Estimated by a model fitted to DFT

beta-gallium oxide, substitutional Cu impurity at the Ga site paired with the Ga self-interstitial
functional: estimated HSE06
binding energy (positive if they attract) (Fermi level at mid-gap): 3.25 eV

4H-silicon carbide, substitutional P impurity at the C site paired with a C vacancy
functional: surrogate HSE06
binding energy (positive if they attract) (Fermi level at mid-gap): 0.46 eV

sapphire (alumina), substitutional Ag impurity at the Al site paired with a substitutional Zr impurity at the Al site
functional: surrogate HSE06
remark: shallow levels aren't counted
transition level above valence band (0/-1): 1.76 eV

monoclinic hafnium oxide, substitutional Ag impurity at the Hf site paired with a substitutional C impurity at the O site
functional: surrogate HSE06
remark: shallow levels aren't counted
transition level above valence band (-3/-5): 4.07 eV

quartz (silica) (P3₂21), Be interstitial paired with the O self-interstitial
functional: estimated HSE06
binding energy (positive if they attract) (Be_i(+2) + O_i(-2) → Be_i–O_i(0)): 4.58 eV

diamond cubic Si (Fd-3m), Ga on Si's site next to Pd on Si's site
functional: ML-HSE06
binding energy (positive if they attract) (Ga_Si(-1) + Pd_Si(0) → Ga_Si–Pd_Si(-1)): 0.38 eV

GaAs (gallium arsenide), substitutional Na impurity at the Ga site paired with a substitutional O impurity at the As site
functional: ML-predicted HSE06
binding energy (positive if they attract) (Na_Ga(-2) + O_As(+1) → Na_Ga–O_As(-1)): 2.02 eV

GaN (gallium nitride), substitutional Ta impurity at the Ga site paired with a substitutional Ta impurity at the Ga site
functional: estimated HSE06
binding energy (positive if they attract) (Ta_Ga(0) + Ta_Ga(+1) → Ta_Ga–Ta_Ga(+1)): 0.88 eV

monoclinic ZrO2 (P21/c), N on O's site next to P on O's site
functional: ML-predicted HSE06
binding energy (positive if they attract) (Fermi level at mid-gap): 2 eV